Values estimated by a neural network for known or invented materials (not calculations)

## Zn$_{3}$CuY (I4mm), neutral point defect V$_{\mathrm{Y}}$, Y-rich conditions
ML-r2SCAN results
change in total magnetic moment: 0.00 Bohr magnetons